Estimates from a network trained on simulations for known or invented materials:

GaP<sub>2</sub>F (Cmcm); ML-DFT-r2SCAN; transverse sound speed: 2.90 km/s
B<sub>16</sub>H<sub>10</sub> (P2<sub>1</sub>/c); ML-r²SCAN+rVV10; transverse sound speed: 2.31 km/s
palladium tetrafluoride (Pmna); ML-r²SCAN+rVV10; transverse sound speed: 2.08 km/s
ordered Sn<sub>0.5</sub>Ge<sub>0.5</sub>Se<sub>2</sub> (P-42c); ML-r²SCAN+rVV10; transverse sound speed: 1.52 km/s
AlAuTaIr (P4mm); ML-DFT-r2SCAN; transverse sound speed: 2.18 km/s
C<sub>2</sub>ON<sub>2</sub> (Pbcn); ML-DFT-r2SCAN; transverse sound speed: 5.05 km/s
AuTe2Ag (Cmcm, #63); ML-r²SCAN+rVV10; transverse sound speed: 1.145 km/s
La<sub>2</sub>Ga<sub>4</sub>CoO<sub>10</sub> (P2<sub>1</sub>/c); ML-r²SCAN+U; transverse sound speed: 2.91 km/s
Ga<sub>4</sub>Rh<sub>5</sub>Cr (Pmmm); ML-DFT-r2SCAN; transverse sound speed: 2.84 km/s
Cr<sub>6</sub>Cu<sub>6</sub>Ho<sub>2</sub>Sr (I4/mmm); ML-DFT-r2SCAN; transverse sound speed: 2.47 km/s
ZnBa<sub>6</sub>S<sub>5</sub> (C2/m); ML-DFT-r2SCAN; transverse sound speed: 2.17 km/s
AgGaSiSe4 (I-4); ML-r²SCAN+rVV10; transverse sound speed: 1.96 km/s
Rh<sub>3</sub>Zr<sub>2</sub>Ta (R-3m); ML-DFT-r2SCAN; transverse sound speed: 2.62 km/s
CoTl<sub>6</sub>Br<sub>8</sub> (Fm-3m); ML-r²SCAN+U; transverse sound speed: 1.135 km/s
Al4Ge2N (P3m1); ML-DFT-r2SCAN; transverse sound speed: 3.51 km/s
Ga<sub>2</sub>Au<sub>3</sub>La (P6mm); ML-DFT-r2SCAN; transverse sound speed: 1.65 km/s
W<sub>2</sub>Gd<sub>3</sub>Li<sub>3</sub>O<sub>12</sub> (Ia-3d); ML-DFT-r2SCAN; transverse sound speed: 3.18 km/s
PdZr<sub>2</sub>Si<sub>2</sub> (C2/m); ML-DFT-r2SCAN; transverse sound speed: 3.52 km/s
Rh<sub>3</sub>Pd<sub>3</sub>GaMnSr<sub>2</sub> (C2); ML-DFT-r2SCAN; transverse sound speed: 2.07 km/s
GaIrPt (Pnma); ML-DFT-r2SCAN; transverse sound speed: 2.16 km/s
ordered CuGa<sub>0.5</sub>In<sub>0.5</sub>Te<sub>2</sub> (I-4); ML-r²SCAN+rVV10; transverse sound speed: 2.02 km/s
PdSn<sub>2</sub>Ca (Cmcm); ML-DFT-r2SCAN; transverse sound speed: 1.88 km/s
Co<sub>2</sub>P<sub>7</sub> (C2/m); ML-DFT-r2SCAN; transverse sound speed: 5.03 km/s
AlCu<sub>2</sub>SrSe<sub>4</sub> (I222); ML-r²SCAN+rVV10; transverse sound speed: 2.12 km/s